According to ML-r2SCAN+rVV10 with HSE06 band edges, a Fe3O4(100) [Fd-3m]/ScF3(100) [Pm-3m] Schottky contact (remark: this method failed a lab check) has an electron barrier height of 2.36 eV.